formula  method  remark  estimated Tauc gap [eV]
a-Zr₀.₅₈Bi₀.₂₁Si₀.₂₁O₁.₉  ML-r2SCAN with HSE06's shift  a learned potential made the glass; this method failed a lab check  4.4
a-Ge₀.₆₁W₀.₂₇La₀.₁₂O₂.₂₁  ML-r2SCAN with HSE06's shift  a learned potential made the glass; this method failed a lab check  4.5
amorphous Sn69In25Ga6 oxide  ML-r2SCAN with HSE06's shift  a learned potential made the glass; this method failed a lab check  2.2
a-Hf₀.₅₈Y₀.₄₂O₁.₇₉  ML-r2SCAN with HSE06's shift  a learned potential made the glass; this method failed a lab check  5.5
amorphous Pb56Mo44 oxide  ML-r2SCAN with HSE06's shift  a learned potential made the glass; this method failed a lab check  3.6
a-Ti₀.₄₅B₀.₃₉Ta₀.₁Al₀.₀₆O₁.₈₂  ML-r2SCAN with HSE06's shift  a learned potential made the glass; this method failed a lab check  4.3
amorphous hafnium zirconium oxynitride (Hf₀.₆Zr₀.₄O₀.₈N₀.₈)  ML-r2SCAN with HSE06's shift  a learned potential made the glass; this method failed a lab check  3.1
a-Si₀.₄B₀.₃₉Ca₀.₂₁O₁.₅₉  ML-r2SCAN with HSE06's shift  a learned potential made the glass; this method failed a lab check  7.0
amorphous Ni56Te44 oxide  ML-r2SCAN with HSE06's shift  a learned potential made the glass; this method failed a lab check  3.7
a-Si₀.₅₈Al₀.₃₁Ge₀.₁₁O₁.₈₅  ML-r2SCAN with HSE06's shift  a learned potential made the glass; this method failed a lab check  5.7
a-La₀.₆₁W₀.₃₉O₂.₀₈  ML-r2SCAN with HSE06's shift  a learned potential made the glass; this method failed a lab check  4.5
amorphous Hf68Cu19Sc13 oxide  ML-r2SCAN with HSE06's shift  a learned potential made the glass; this method failed a lab check  4.4
amorphous Ga43As16Se41  ML-r2SCAN with HSE06's shift  a learned potential made the glass; this method failed a lab check  1.5
a-Sb₀.₅₅Te₀.₂₈C₀.₁₇  ML-r2SCAN with HSE06's shift  a learned potential made the glass; this method failed a lab check  0.5
amorphous Ge17Sb5Te78  ML-r2SCAN with HSE06's shift  a learned potential made the glass; this method failed a lab check  0.6
a-Ge₀.₈₉Ta₀.₁₁Ox  ML-r2SCAN with HSE06's shift  a learned potential made the glass; this method failed a lab check  5.0
a-Te₀.₄Ge₀.₂₇As₀.₁₇Se₀.₁₆  ML-r2SCAN with HSE06's shift  a learned potential made the glass; this method failed a lab check  0.7
amorphous Sr51Nb40Hf9 oxide  ML-r2SCAN with HSE06's shift  a learned potential made the glass; this method failed a lab check  4.8
amorphous Bi77Ba23 oxide  ML-r2SCAN with HSE06's shift  a learned potential made the glass; this method failed a lab check  3.0
a-Si₀.₈₆Mg₀.₀₉Al₀.₀₅Ox  ML-r2SCAN with HSE06's shift  a learned potential made the glass; this method failed a lab check  7.1
amorphous Ge80La13B7 oxynitride with 16% N  ML-r2SCAN with HSE06's shift  a learned potential made the glass; this method failed a lab check  4.1
amorphous lanthanum oxynitride (LaO₀.₉₃N₀.₃₈)  ML-r2SCAN with HSE06's shift  a learned potential made the glass; this method failed a lab check  2.8
a-Se₀.₉₅W₀.₀₅  ML-r2SCAN with HSE06's shift  a learned potential made the glass; this method failed a lab check  1.4
a-Ge₀.₄₆Sn₀.₂₇Se₀.₂₇  ML-r2SCAN with HSE06's shift  a learned potential made the glass; this method failed a lab check  0.3